compound & symmetry & theory & result \\
\hline
SrPO3 & P1 & ML-r²SCAN+U & longitudinal sound velocity 4.70 km s⁻¹ \\
BaPb4Hf2Ti3O15 & Pm & ML-HSE & theoretical density 8.42 g/cm3 \\
Ba3MgIn9Cu & Amm2 & ML-r²SCAN & energy gain of the FM state over the most stable alternative spin configuration -2 meV per magnetic atom \\
LiBeP & R3m & ML-r²SCAN+rVV10 & theoretical density 2.05 g/cm3 \\